Machine-learning estimates, not calculations

compound; case; functional; remark; result
wurtzite AlN; Ga on Al's site next to W on Al's site; ML-predicted HSE06; shallow levels aren't counted; +1/0 thermodynamic level (from VBM) 3.92 eV
diamond cubic Si; Ge atom occupying a Si site next to a Pd_Si substitution; surrogate HSE06; shallow levels aren't counted; transition level above valence band (+2/+1) 0.02 eV
rutile TiO2; F substituting for O next to an extra, interstitial C atom; ML-estimated HSE06; shallow levels aren't counted; thermodynamic +2/+1 level above the valence band 2.59 eV
baddeleyite (ZrO2); Hf-on-Zr substitution adjacent to Sn occupying one Zr site; estimated HSE06; shallow levels aren't counted; ε(0/-2) − E_V 4.18 eV